Neural-network predictions for materials that may not exist (not calculations).

Formula	Theory	Unrelaxed work of separation [J/m²]
Pt(111)/monolayer h-BN junction	ML-r²SCAN+rVV10	0.49
IrTe$_2$/monolayer InSe junction	ML-r²SCAN+rVV10	0.28
Mg(10$\bar{1}$0)/monolayer antimonene junction	ML-r²SCAN+rVV10	0.63
Zn(10$\bar{1}$0)/monolayer Sb$_2$Te$_3$ junction	ML-r²SCAN+rVV10	0.45
monolayer BiOBr on AuAl2(111)	ML-r²SCAN+rVV10	0.33
AuIn$_2$(111)/monolayer Bi$_2$Te$_3$ junction	ML-r²SCAN+rVV10	0.49
monolayer MoSi2N4 on NbC(100)	ML-r²SCAN+rVV10	0.46
RhTe$_2$/monolayer GaTe junction	ML-r²SCAN+rVV10	0.28
In(001)/monolayer PbI$_2$ junction	ML-r²SCAN+rVV10	0.24
Co(0001)/monolayer WSSe (Se side down) junction	ML-r²SCAN+rVV10	0.94
NbN(100)/monolayer antimonene junction	ML-r²SCAN+rVV10	1.39
monolayer arsenene on Au(110)	ML-r²SCAN+rVV10	1.00
monolayer SnS on TaC(100)	ML-r²SCAN+rVV10	0.83
Pd(100)/monolayer MoTe$_2$ junction	ML-r²SCAN+rVV10	1.71
Td-MoTe$_2$/monolayer SnSe$_2$ junction	ML-r²SCAN+rVV10	0.26
As(01$\bar{1}$2)/monolayer phosphorene junction	ML-r²SCAN+rVV10	0.39
Cu(100)/monolayer PdSe$_2$ junction	ML-r²SCAN+rVV10	2.01
monolayer MoSSe (Se side down) on Ir(111)	ML-r²SCAN+rVV10	1.17
monolayer Bi2Te3 on Pt3Sn(111)	ML-r²SCAN+rVV10	1.13
monolayer GeS on Ga(010)	ML-r²SCAN+rVV10	1.12
Y(10$\bar{1}$0)/monolayer HfS$_2$ junction	ML-r²SCAN+rVV10	2.62
CoSi$_2$(111)/monolayer MoSe$_2$ junction	ML-r²SCAN+rVV10	0.40
monolayer MoTe2 on Ag(100)	ML-r²SCAN+rVV10	0.79
monolayer PtTe2 on CoSi2(110)	ML-r²SCAN+rVV10	1.15